Compound & Symmetry & Method & Maximum local moment m_max [μB] \\
\hline
Sr7Cr8SbO32 & #12 & ML-r²SCAN+U & 0.68 \\
Y-Ti-Cu compound YTiCu2 & #225 & ML-DFT-r2SCAN & 1.02 \\
strontium copper tellurate & #12 & ML-r²SCAN+U & 0.75 \\
NiCr2Se4 (nickel chromium selenide) & #12 & ML-r²SCAN+rVV10 & 2.84 \\